Output of a DFT surrogate for possibly hypothetical materials.

Rb2YInI6 (R3) by ML-r²SCAN => electronic permittivity by r2SCAN 3.8
glassy 33.3Ta2O5·42.7WO3·17.3GeO2·6.7TiO2 by ML-r²SCAN (remark: a learned potential made the glass) => static dielectric constant 14
MgZnAs4 (Pc) by ML-r²SCAN+rVV10 => bulk modulus 54 GPa
Ca5N3 (C2/m), (100) surface by ML-r²SCAN => adsorption energy of H by r2SCAN -1.4 eV
glassy 45.8Ta2O5·20.8Nb2O5·33.3GeO2 by ML-r²SCAN+rVV10 (remark: a learned potential made the glass) => formation energy -2.7 eV/atom
Al0.8125Ga0.1875P/ZnS0.1875Te0.8125 heterojunction on a (001) GaAs substrate by ML-HSE06 + SOC (remark: this method failed a lab check) => electron barrier from the first layer into the second 0.7 eV
Cs3NaCa2F9 (P-3m1) by ML-r²SCAN => estimated band gap 0.0 eV
Be2CdMg2Te5 (100) (I-4m2, tetragonal), from the bulk band edges by ML-r²SCAN+rVV10 => ionization energy 5.5 eV
SnNi3Sc4Mg3Ge (P2, monoclinic) by ML-r²SCAN+rVV10, quasi-harmonic to first order => mean linear thermal expansion at 300 K by r2SCAN 13 10⁻⁶/K
Ag3Nb3Te2S2 (P3, trigonal) by ML-HSE06 => estimated band gap 0.0 eV
BaGeSb2 (Cmce) by ML-r²SCAN (remark: without LO-TO splitting) => top optical phonon 226 cm-1
MoSi2 (001)/Cu2ZnSiS4 (110) stack by ML-r²SCAN+rVV10 with HSE06 band edges (remark: this method failed a lab check) => electron barrier 1.5 eV
In0.0625Al0.3125Ga0.625N/In0.25Al0.75N heterojunction on a (10−10) In0.125Al0.875N substrate by ML-HSE06 + SOC (remark: this method failed a lab check) => electron barrier from the first layer into the second -0.1 eV
BeSn6PbS8 (Immm) by ML-r²SCAN+rVV10 => energy of formation -0.5 eV/atom
Ta2Ge (I4/mcm, tetragonal), single Ge ↔ Ta site swap, charge: 0 by ML-r²SCAN => energy to exchange two nearby atoms 3.8 eV
yttrium (Y) (Im-3m, cubic), Hf in dilute solid solution by ML-r²SCAN => heat of solution from its element 0.7 eV